Learned estimates of DFT results for real and hypothetical materials (not calculations).

According to ML-hybrid DFT (HSE06), amorphous GeAsSbTe (atomic ratio Ge:As:Sb:Te = 44:8:12:36) (remark: a learned potential made the glass) has an estimated E$_{gap}$ (excl. tail states) of 1.2 eV. At the ML-DFT (r2SCAN) level, YSc$_2$Mn$_2$SbO$_{10}$ (P2) (remark: without LO-TO splitting) shows a highest phonon wavenumber at q = 0 (without LO–TO splitting) of 713 cm⁻¹. At the ML-DFT (r2SCAN) level, the (101) facet of ZnNbN$_2$ (I4$_1$/amd) shows a work function Φ of 3.7 eV. At the ML-r²SCAN with HSE06 band edges level, an Al-for-Si substitution (Al$_\text{Si}$) in Cu$_2$MgSiSe$_3$S (Cm) (remark: further charges may be stable) shows an E(0/-) - E$_{VBM}$ of 0.1 eV.